Estimates, from a fitted model

Columns: ML-estimated melting temperature [kelvin]; ML-estimated hardness [gigapascals]; ML-estimated volume per atom V₀ [Å³ per atom]; ML-estimated bulk modulus [gigapascals]; ML-estimated highest phonon frequency [cm⁻¹]
Cs2H5F7 327, 0.62, 15.49, 11.9, 1971
LaMn2 1204, 3.25, 20.3, 55, 235
Sb5Pt 946, 2.78, 26.2, 71, 178
LuSeBr 1574, 1.70, 29.3, 27.1, 210
Na2Mg 469, 0.316, 33.2, 11.9, 210
MnTcO4 1226, 5.5, 13.06, 83, 845
Sm2Mg3As2P2 1767, 4.86, 23.2, 60, 315
Sr4Ge23 (Pm-3n) 846, 3.67, 21.9, 61, 239
Na8CeO6 1287, 2.65, 14.18, 58, 476
Cs3ZrP3O10 1379, 4.33, 17.47, 41.0, 1120
SmRh1.84Ir0.16 (Fd-3m) 1842, 5.3, 17.71, 157, 242
LiSi7 1158, 7.7, 17.96, 87, 507
Cu1.78Se0.95S0.05 1227, 0.93, 16.75, 80, 256
ScZn3 1259, 3.12, 16.45, 88, 246
SbF5 374, 1.45, 15.06, 14.2, 745
ZnSr 889, 1.00, 31.7, 25.7, 136
RbIn 770, 0.71, 41.8, 14.1, 122
Na2H6PdO6 695, 2.10, 9.14, 40.3, 2474
Ti2B (I4/mcm) 2198, 16.4, 12.78, 166, 609
Gd2HgCl6Br2 748, 0.96, 26.9, 29.2, 289
Zn2O 1158, 2.81, 14.00, 79, 467
MgClF 1158, 1.84, 16.23, 49.7, 485
Rb3BO3 995, 1.88, 19.54, 33.5, 1135
TmIr3 2352, 5.7, 16.49, 223, 229
CuH2C 530, 2.61, 8.96, 30.5, 2883
GaAg3SnTe2Se3 958, 1.46, 27.7, 39.6, 249
YAl2Sb2As 1374, 3.99, 26.1, 62, 344
Cs3NdPBr9 907, 0.80, 36.7, 13.5, 298
Mg3Ru7 1699, 4.48, 15.14, 189, 331
FeSI 944, 2.01, 25.3, 22.9, 427
VCuS2 1397, 3.38, 15.61, 96, 414
K0.1Rb0.9Cl 921, 0.133, 35.6, 16.8, 145